Estimated by a model fitted to DFT

Within ML-estimated HSE, the complex formed by silicon substituting for molybdenum and tantalum substituting for molybdenum in 2H-moly disulfide is found to have a complex binding energy for neutral pair from neutral constituents (> 0 is attractive) of 0.02 eV.
The complex formed by a sulfur substitutional and the chromium interstitial in carbon (Fd-3m, #227) was studied in ML-estimated HSE, where its complex binding energy for S_C^0 + Cr_i^-1 → (S_C-Cr_i)^-1 (> 0 is attractive) equals 3.34 eV.
The complex formed by iron substituting for titanium and magnesium substituting for titanium in tetragonal strontium titanium trioxide (I4/mcm, #140) was studied in ML-HSE, where its complex binding energy for Fe_Ti^+1 + Mg_Ti^-2 → (Fe_Ti-Mg_Ti)^-1 (> 0 is attractive) equals 0.13 eV.
Within estimated HSE, the complex formed by a palladium substitutional and the lithium interstitial in elemental silicon (remark: shallow levels aren't counted) is found to have a (0/−1) CTL above the VBM of 0.92 eV.
Within ML-predicted HSE, In on Ga's site next to P on O's site in beta-Ga2O3 (C2/m) (remark: shallow levels aren't counted) is found to have a (+3/+1) CTL above the VBM of 1.79 eV.
Within surrogate HSE, Lu on Hf's site next to Mg on Hf's site in HfO2 (Pca21) (remark: shallow levels aren't counted) is found to have a (0/−1) CTL below the CBM of 5.07 eV.
The complex formed by gallium substituting for tin and silicon substituting for tin in rutile tin(IV) oxide was studied in estimated HSE, where its complex binding energy for Ga_Sn^-1 + Si_Sn^0 → (Ga_Sn-Si_Sn)^-1 (> 0 is attractive) equals 0.12 eV.
Ag on B's site next to As on N's site in BN (F-43m) was studied in ML-HSE, where its complex binding energy for Ag_B^-1 + As_N^0 → (Ag_B-As_N)^-1 (> 0 is attractive) equals 1.07 eV.
Within ML-predicted HSE, the complex formed by potassium substituting for magnesium and titanium substituting for magnesium in magnesium monoxide is found to have a complex binding energy for K_Mg^-1 + Ti_Mg^+1 → (K_Mg-Ti_Mg)^0 (> 0 is attractive) of 0.57 eV.
The complex formed by copper substituting for cerium and magnesium substituting for cerium in fluorite ceric oxide was studied in surrogate HSE (remark: shallow levels aren't counted), where its (0/−1) CTL above the VBM equals 0.87 eV.
The complex formed by nitrogen substituting for oxygen and the fluorine interstitial in anatase titanium(IV) oxide (I41/amd, #141) was studied in ML-estimated HSE, where its complex binding energy for neutral pair from neutral constituents (> 0 is attractive) equals 1.51 eV.
The complex formed by beryllium substituting for zirconium and yttrium substituting for zirconium in zirconium(IV) silicate (I41/amd, #141) was studied in ML-HSE, where its complex binding energy for Be_Zr^+1 + Y_Zr^-1 → (Be_Zr-Y_Zr)^0 (> 0 is attractive) equals 0.94 eV.
The complex formed by lithium substituting for indium and the hydrogen interstitial in bixbyite diindium trioxide was studied in surrogate HSE, where its complex binding energy for Fermi energy at mid-gap (> 0 is attractive) equals 1.56 eV.
The complex formed by tin substituting for carbon and the silicon vacancy in 4H-carborundum was studied in ML-predicted HSE (remark: shallow levels aren't counted), where its (0/−1) CTL above the VBM equals 1.61 eV.
The complex formed by an oxygen antisite on the zirconium site and silicon substituting for zirconium in monoclinic zirconium(IV) oxide was studied in estimated HSE (remark: shallow levels aren't counted), where its (+3/+2) CTL above the VBM equals 0.4 eV.
The complex formed by a gallium antisite on the arsenic site and phosphorus substituting for gallium in gallium monoarsenide was studied in surrogate HSE, where its complex binding energy for Ga_As^-1 + P_Ga^+2 → (Ga_As-P_Ga)^+1 (> 0 is attractive) equals 1.56 eV.
Within ML-predicted HSE, B on Al's site next to a vacancy of As in zinc-blende AlAs (F-43m) is found to have a complex binding energy for neutral pair from neutral constituents (> 0 is attractive) of 0.27 eV.
Within estimated HSE, As on Al's site next to As on N's site in wurtzite AlN (P63mc) (remark: shallow levels aren't counted) is found to have a (+1/0) CTL below the CBM of 2.45 eV.
Within surrogate HSE, Be on In's site next to Ta on In's site in zinc-blende InP (F-43m) (remark: shallow levels aren't counted) is found to have a (+1/0) CTL below the CBM of 0.12 eV.
Within ML-HSE, the complex formed by a gallium self-interstitial and the oxygen interstitial in gallium mononitride is found to have a complex binding energy for Fermi energy at mid-gap (> 0 is attractive) of 1.9 eV.
Within ML-HSE, the complex formed by indium substituting for lanthanum and silicon substituting for lanthanum in A-lanthanum sesquioxide is found to have a complex binding energy for In_La^0 + Si_La^-1 → (In_La-Si_La)^-1 (> 0 is attractive) of 0.52 eV.
Within ML-predicted r²SCAN, Ge migration by the interstitial mechanism in Cu2O (Pn-3m) (cuprite, charge +2) is found to have a migration barrier of 0.56 eV.
The complex formed by hafnium substituting for gallium and the gallium vacancy in indium gallium zinc oxide (P2/m, #10) (an ordered alloy) was studied in estimated HSE, where its complex binding energy for Hf_Ga^+1 + V_Ga^-2 → (Hf_Ga-V_Ga)^-1 (> 0 is attractive) equals 1.33 eV.
Within surrogate HSE, K on Hf's site next to N on O's site in HfZrO4 (Pc) (an ordered alloy) is found to have a complex binding energy for K_Hf^-1 + N_O^+3 → (K_Hf-N_O)^+2 (> 0 is attractive) of 3.07 eV.
Interstitial Cu next to interstitial Cu in alpha-Al2O3 (R-3c) was studied in ML-estimated HSE, where its complex binding energy for Cu_i^+1 + Cu_i^+2 → (Cu_i-Cu_i)^+3 (> 0 is attractive) equals -0.32 eV.
Within ML-estimated HSE, hafnium interstitial migration in α-quartz silicon(IV) oxide (charge state +1) is found to have a migration barrier of 1.13 eV.
Within estimated HSE, the complex formed by iron substituting for lanthanum and an aluminum self-interstitial in rhombohedral lanthanum aluminium oxide is found to have a complex binding energy for Fermi energy at the conduction band edge (> 0 is attractive) of 2.79 eV.
Within estimated HSE, the complex formed by a magnesium substitutional and a tin substitutional in germanium is found to have a complex binding energy for Fermi energy at mid-gap (> 0 is attractive) of -0.1 eV.
The complex formed by oxygen substituting for sulfur and phosphorus substituting for sulfur in tungstenite (tungsten(IV) sulfide) (P63/mmc, #194) was studied in ML-predicted HSE (remark: shallow levels aren't counted), where its (0/−1) CTL below the CBM equals 1.39 eV.
The complex formed by aluminum substituting for tungsten and niobium substituting for tungsten in 2H-tungsten(IV) selenide was studied in estimated HSE, where its complex binding energy for Al_W^0 + Nb_W^-1 + h⁺ → (Al_W-Nb_W)^0 (> 0 is attractive) equals 0.26 eV.
The complex formed by boron substituting for scandium and germanium substituting for scandium in C-type scandium sesquioxide was studied in surrogate HSE, where its complex binding energy for B_Sc^0 + Ge_Sc^-1 → (B_Sc-Ge_Sc)^-1 (> 0 is attractive) equals 0.72 eV.
B on Be's site next to Ta on Be's site in wurtzite BeO (P63mc) was studied in ML-HSE, where its complex binding energy for neutral pair from neutral constituents (> 0 is attractive) equals 2.94 eV.